Values estimated by a neural network for real and hypothetical materials.

TiCoC2 (P4/mmm) was studied in ML-r²SCAN, where its resistivity ρ at 300 K equals 20 micro-ohm cm.

Within ML-r2SCAN+rVV10 with HSE06 band edges, Fm-3m CoSi2(111) on P-3m1 Ba5Nb4O15(0001) (remark: this method failed a lab check) is found to have a barrier height Φ_Bn of 1.5 eV.

Ta2Al3InO11 (Ibam) was studied in ML-r²SCAN, where its electron effective mass m* equals 1.0 mₑ.

SnO2(N2O4) (#4) was studied in ML-r2SCAN+rVV10, where its bulk modulus equals 23 GPa.

amorphous Sn69Si16Mg15 oxide was studied in ML-r2SCAN+rVV10 (remark: a learned potential made the glass), where its energy of formation equals -2.1 eV atom⁻¹.

Within an ML model of the study of adsorption in HSE06+D4 (starting from r2SCAN's structures), the (001) surface of HoGaO3 (Pnma) is found to have a CO adsorption energy (HSE06+D4) of -0.8 eV.

Cs2K6RbH18Rh3 (Pm) (at 300 K) was studied in ML-r²SCAN, where its lattice thermal conductivity without isotope scattering equals 1.0 W m⁻¹ K⁻¹.

Within ML-PBEsol, BaLaMgNi3Rh (#189) is found to have a formation energy from the elements of -0.2 eV atom⁻¹.

Within ML-r²SCAN, MnCo2As (I-4m2) is found to have a bare plasma frequency ω_pl of 4.5 eV.

Within ML-r²SCAN, the (102) surface of CaCu2Si2 (I4/mmm) is found to have a vacuum work function of 3.5 eV.

Within ML-r2SCAN+U and HSE06, NiCr2TiO6 (R3) is found to have a low-frequency dielectric constant of 15.

Within ML-r²SCAN, crystalline TiTaCo2 on amorphous HfO2 (remark: a learned potential made the glass; this method failed a lab check) is found to have an effective workfunction Φ_eff of 3.9 eV.

A missing Se atom (VSe) in Al2SiTe2Se3 (#62) was studied in ML-DD-RSH-CAM (remark: further charges may be stable), where its (+1/0) level relative to the valence band maximum equals 0.8 eV.

AlN(000-1) contacted by Pt3Ga was studied in ML-r2SCAN with HSE06 band edges (remark: this method failed a lab check), where its barrier height Φ_Bn equals 3.4 eV.

crystalline NbHf on amorphous Al2O3 was studied in ML-r²SCAN (remark: a learned potential made the glass; this method failed a lab check), where its effective workfunction Φ_eff equals 3.7 eV.

A dilute La impurity in Al (#225) was studied in ML-r²SCAN, where its solution energy E_sol (elemental solute reference) equals 0.4 eV.